Estimates for ideal, clean interfaces

Within surrogate r2SCAN+rVV10, the Pd4Se(100) (P-421c)/HgCdO2(11-1) (C2/m) interface (remark: this method failed a lab check: work of separation) is found to have a work of separation of 1.5 J/m².
Within surrogate r2SCAN+rVV10, CuAu(101) on a Ca-terminated CaSnO3(010) (orthorhombic perovskite structure) substrate (remark: this method failed a lab check: a work of adhesion's change between two substrates) is found to have a work of separation of 0.9 J/m².